{"formula": "β-Ga₂O₃ (100) contacted by Ni", "xc": "ML-r2SCAN with HSE06 band edges", "remark": "this method failed a lab check", "electron barrier height [eV]": 0.49}
{"formula": "amorphous Si₁₈Zr₉.₉W₇.₄O₃₈.₂N₂₆.₅", "xc": "ML-r2SCAN+rVV10", "remark": "a learned potential made the glass", "Young's modulus of elasticity [GPa]": 120}
{"formula": "Ag₂CdI₄", "sg": "No. 227", "xc": "ML-HSE06", "predicted Eg [eV]": 2.40}
{"formula": "(110) Ag₃NaSc₄Te₈ surface", "sg": "No. 2", "xc": "ML-r²SCAN", "ionisation energy [eV]": 5.01}
{"formula": "Ge₂O₆S₄Si₃", "sg": "No. 8", "case": "Sb_Si", "xc": "ML-HSE06", "remark": "further charges may be stable", "trap level Et − Ev (0/+) [eV]": 2.27}
{"formula": "AlN (0001) contacted by GdB₂", "xc": "ML-r2SCAN with HSE06 band edges", "remark": "this method failed a lab check; 4f levels left out", "electron barrier height [eV]": 2.72}
{"formula": "(001) Ba₃S₅Si surface", "sg": "No. 62", "case": "from the bulk band edges", "xc": "ML-r2SCAN+rVV10", "ionisation energy [eV]": 3.85}
{"formula": "Sn (101)–MoTe₂ monolayer interface", "xc": "ML-r2SCAN+rVV10 with HSE06 band edges", "remark": "this method failed a lab check", "electron barrier height [eV]": 0.57}
{"formula": "TaC (100)–MoSi₂N₄ monolayer interface", "xc": "ML-r2SCAN+rVV10 with HSE06 band edges", "remark": "this method failed a lab check", "electron barrier height [eV]": 0.01}
{"formula": "solid solution of lithium in copper at a temperature of 500 K", "xc": "ML-r²SCAN", "grain-boundary segregation free energy ΔG_seg [eV]": -0.25}
{"formula": "2L-Ta₂NiSe₆", "xc": "ML-r2SCAN+rVV10", "remark": "this method failed a lab check", "interlayer separation energy [J m-2]": 0.336}
{"formula": "amorphous Hf₂₁.₄Al₁₄.₃O₆₄.₃", "xc": "ML-r2SCAN+rVV10", "remark": "a learned potential made the glass", "Young's modulus of elasticity [GPa]": 156}
{"formula": "Al₈Sb₄SrTe₇", "sg": "No. 47", "case": "Al_Te", "xc": "ML-r2SCAN with HSE06 band edges", "remark": "further charges may be stable", "trap level Et − Ev (−/0) [eV]": 0.89}
{"formula": "Bi (0001)–phosphorene monolayer interface", "xc": "ML-r2SCAN+rVV10", "energy per unit area to separate the interface into unrelaxed slabs [J m-2]": 0.36}
{"formula": "HoKSe₂", "sg": "No. 166", "xc": "ML-r2SCAN+rVV10", "remark": "4f levels left out", "predicted Eg [eV]": 2.28}
{"formula": "tetragonal HfO₂ (001) grown on BaMg₂As₂ (0001)", "xc": "ML-r2SCAN+rVV10 with HSE06 band edges", "barrier height for holes going from the film to the substrate [eV]": -4.26}
{"formula": "K2SnHg3F6", "sg": "Cc", "xc": "ML-r²SCAN", "hole effective mass mh* [m₀]": 0.66}
{"formula": "RbSrIrH6", "sg": "F-43m", "case": "H and Ir on each other's sites, charge: 0", "xc": "ML-r²SCAN", "formation energy of a close antisite pair [eV]": 3.64}
{"formula": "Ga₂AsP (110) contacted by Ti₂AlC", "xc": "ML-r²SCAN", "interfacial energy σ [J m-2]": -0.21}
{"formula": "SiSe₂ (010) grown on CaCd₂P₂ (0001)", "xc": "ML-r2SCAN+rVV10 with HSE06 band edges", "barrier height for holes going from the film to the substrate [eV]": -2.28}
{"formula": "amorphous La49Ti33Zr18 oxide", "xc": "ML-r2SCAN+rVV10", "remark": "a learned potential made the glass", "density [g/cm3]": 5.48}
{"formula": "amorphous CoZrAlSi (atomic ratio Co:Zr:Al:Si = 75:15:7:3)", "xc": "ML-r²SCAN", "remark": "a learned potential made the glass", "per-atom formation energy [eV per atom]": -0.08}
{"formula": "BiTaO₄ (110) grown on MgO (100)", "xc": "ML-r2SCAN+rVV10 with HSE06 band edges", "barrier height for holes going from the film to the substrate [eV]": -0.50}
{"formula": "CuS₇SnY₃", "sg": "No. 173", "xc": "ML-r²SCAN", "E_f [eV per atom]": -1.65}